# Properties predicted by machine learning for real and hypothetical materials (not simulated directly)

Task: estimate the ML-r2SCAN+rVV10 with HSE06 band edges result for monolayer GeSe on ZrC(100) (remark: this method failed a lab check).
Answer: Φ$_{Bn}$ 1.08 eV